Task: estimate the ML-r2SCAN+rVV10 with HSE06 band edges result for a silicon dopant on a vanadium site in VCs3Se4 [P-43m, cubic] (remark: further charges may be stable).
Answer: E_CBM - E(0/-1) 1.4 eV

Q: What does ML-DFT (r2SCAN) give for Fe7Sc21Ge15B2 [R-3m, rhombohedral]?
A: The max. atomic moment is 2.4 μ_B.

Q: What does ML-DFT (r2SCAN) give for Zn3Mg [Pm-3m, cubic]?
A: The absorptive part of the interband relative permittivity at 1 eV is 53.

Q: What does ML-r2SCAN+U+rVV10 give for Nb3Sb2O9 [P4bm, tetragonal]?
A: The phonon free energy at 50 K is 64 meV/atom.

Q: What does ML-r2SCAN+SOC give for Mn4RbCs3Sb4 [P4/nmm, tetragonal]?
A: The spin-orbit-induced spin splitting in the conduction band is 0 meV.

Task: estimate the ML-DFT (r2SCAN) result for BiRh3La3 [P2_1/m, monoclinic].
Answer: atomization energy per atom with SOC 4.9 eV atom⁻¹

Task: estimate the ML-DFT (r2SCAN) result for In4HfC4 [P-3m1, trigonal] (calculated at 300 K).
Answer: volumetric heat capacity at constant volume 2.1 MJ/(m³ K)

Task: estimate the ML-DFT (r2SCAN) result for Sc4FeSn3 [P4/mmm].
Answer: B/G ratio 2.2

Q: What does ML-r2SCAN+SOC give for Ca2AsH [P2_1/c, monoclinic]?
A: The CB spin-splitting coefficient α is 0.000 eV Å.

Task: estimate the ML-DFT (r2SCAN) result for discandium trisulfide [Pnma, orthorhombic] (calculated at 300 K).
Answer: phonon frequency at which cumulative κ_lat reaches 90% of the total 212 1/cm

Task: estimate the ML-r2SCAN+rVV10 result for MgCdSe2 [Pmn2_1, orthorhombic].
Answer: S-wave velocity V_S 1.8 km/s

Q: What does ML-DFT (r2SCAN) give for InBa2AsO6 [Fm-3m, cubic]?
A: The ⟨ω_ph⟩ is 301 1/cm.

Task: estimate the ML-DFT (r2SCAN) result for BaGaGeH [P3m1].
Answer: magnetic moment 0.00 μB/atom

Q: What does ML-r2SCAN+rVV10 give for CdH10Ac8O12 [P-1, triclinic]?
A: The estimated direct gap E_g^dir is 3.5 eV.

Task: estimate the ML-DFT (r2SCAN) result for Ru8GaIn2 [Immm].
Answer: visible light transmittance of a 10 nm film 11 %

Task: estimate the ML-DFT (r2SCAN) result for MnCeSr2S5 [Cmc2_1, orthorhombic] (calculated at 300 K).
Answer: percent 4-phonon contribution to τ⁻¹ of heat-carrying phonons 10

Task: estimate the ML-DFT (r2SCAN) result for Sn2IrPd3 [Cmcm, orthorhombic].
Answer: formation energy per atom including spin-orbit coupling -0.3 eV atom⁻¹

Task: estimate the ML-DFT (r2SCAN) result for glassy FeCoBP (atomic ratio Fe:Co:B:P = 51:28:15:6) (remark: a learned potential made the glass).
Answer: average atomic coordination 12

Q: What does ML-r2SCAN+U and PBEsol+U give for FeBO2F2 [C2/c, monoclinic]?
A: The n_max − n_min is 0.27.

Task: estimate the ML-DFT (r2SCAN) result for bismuth orthophosphate [I4_1/amd, tetragonal].
Answer: n_max − n_min 0.10

Task: estimate the ML-r2SCAN+rVV10 shifted to the HSE06 gap result for NpAuKTe3 [C2/c, monoclinic].
Answer: ideal PCE at 0.5 μm absorber thickness (direct transitions only) 24 %

Task: estimate the ML-DFT (r2SCAN) result for Ga2Au8Y [C2/m, monoclinic].
Answer: visible light transmittance of a 10 nm film 21 %

Task: estimate the ML-r2SCAN shifted to the HSE06 gap result for Cs2CaMnH6 [P-3m1].
Answer: ideal PCE at 0.5 μm absorber thickness (direct transitions only) 3 %

Q: What does ML-DFT (r2SCAN) give for Sn3Ag2Ga2Sc5Hf [R-3m, rhombohedral]?
A: The mean interband ε″ (800–2500 nm) is 31.